ML estimates for real and hypothetical materials:

| Crystal | Symmetry | Functional | Result |
|---|---|---|---|
| CaCrO4 (100) (I41/amd)/CaO (100) (Fm-3m) heterointerface | - | ML-r²SCAN+rVV10 with HSE06 band edges | valence band offset of the film with respect to the substrate -2.36 eV |
| Cu1 Na1 S4 Sn1 Sr1 | I-4, #82 | ML-r²SCAN+rVV10 | estimated energy gap 1.44 eV |